At the ML-r2SCAN level, ScTiPd₂ (Fm-3m, #225) shows an estimated band-gap energy of 0.00 eV.
According to ML-HSE06 with spin–orbit coupling, MgS0.875Se0.0625Te0.0625/Al0.3125Ga0.6875As on InP(001) (remark: this method failed a lab check) has a valence band offset E_v(MgS₀.₈₇₅Se₀.₀₆₂₅Te₀.₀₆₂₅) − E_v(Al₀.₃₁₂₅Ga₀.₆₈₇₅As) of -1.68 eV.
According to ML-RPBE, Ti₂Ag(0 0 1) (I4/mmm, #139) has a ΔE_S (RPBE) of -3.46 eV.
According to ML-HSE06 with spin–orbit coupling, AlAs/Si0.375Ge0.5625Sn0.0625 on GaAs(001) (remark: this method failed a lab check) has a valence band offset E_v(AlAs) − E_v(Si₀.₃₇₅Ge₀.₅₆₂₅Sn₀.₀₆₂₅) of -1.00 eV.